# A fitted model's guesses

When the Si1−xSnx (x = 0.09375)–Si1−xGex (x = 0.25) heterointerface on a (001) Ge substrate is calculated with ML-HSE06 + spin-orbit coupling (remark: this method failed a lab check), the conduction band offset (second layer relative to the first layer) is -0.01 eV.

When the InxGa1−xAs (x = 0.5)–Hg0.625Zn0.1875Mg0.1875S heterointerface on a (110) CdS substrate is calculated with ML-HSE06 + spin-orbit coupling (remark: this method failed a lab check), the conduction band offset (second layer relative to the first layer) is -0.34 eV.

We ran ML-HSE06 + spin-orbit coupling on the In0.0625Al0.125Ga0.8125As–ZnSe heterointerface on a (001) GaAs substrate (remark: this method failed a lab check) and found that its conduction band offset (second layer relative to the first layer) is 0.06 eV.

We ran ML-HSE06 + spin-orbit coupling on the ZnS1−xTex (x = 0.625)–GaAs1−xSbx (x = 0.3125) heterointerface on a (110) GaAs substrate (remark: this method failed a lab check) and found that its conduction band offset (second layer relative to the first layer) is -0.30 eV.

We ran ML-HSE06 + spin-orbit coupling on the MgS1−xSex (x = 0.6875)–InxAl1−xAs (x = 0.5) heterointerface on a (001) GaSb substrate (remark: this method failed a lab check) and found that its conduction band offset (second layer relative to the first layer) is -0.63 eV.

When the Al0.3125Ga0.6875As0.625P0.375–In0.0625Al0.75Ga0.1875As0.3125P0.6875 heterointerface on a (001) GaAs substrate is calculated with ML-HSE06 + spin-orbit coupling (remark: this method failed a lab check), the conduction band offset (second layer relative to the first layer) is -0.33 eV.

When the ZnS–InxAl1−xAs (x = 0.8125) heterointerface on a (001) GaAs substrate is calculated with ML-HSE06 + spin-orbit coupling (remark: this method failed a lab check), the conduction band offset (second layer relative to the first layer) is -0.51 eV.

We ran ML-HSE06 + spin-orbit coupling on Mg0.375Cd0.0625Zn0.5625O/Al0.5625Ga0.4375N on GaN(10−10) (remark: this method failed a lab check) and found that its conduction band offset (second layer relative to the first layer) is 0.64 eV.

We ran ML-HSE06 + spin-orbit coupling on the InxGa1−xAs (x = 0.625)–AlxGa1−xP (x = 0.8125) heterointerface on a (001) GaAs0.9375P0.0625 substrate (remark: this method failed a lab check) and found that its conduction band offset (second layer relative to the first layer) is 0.26 eV.

When InAs/In0.3125Al0.25Ga0.4375P on GaAs(001) is calculated with ML-HSE06 + spin-orbit coupling (remark: this method failed a lab check), the conduction band offset (second layer relative to the first layer) is 0.84 eV.

When the ZnTe–AlAs heterointerface on a (001) ZnS0.0625Te0.9375 substrate is calculated with ML-HSE06 + spin-orbit coupling (remark: this method failed a lab check), the conduction band offset (second layer relative to the first layer) is -0.71 eV.

We ran ML-HSE06 + spin-orbit coupling on the In0.75Ga0.25As0.8125Sb0.1875–GaAs1−xSbx (x = 0.3125) heterointerface on a (110) In0.75Ga0.25As substrate (remark: this method failed a lab check) and found that its conduction band offset (second layer relative to the first layer) is 0.12 eV.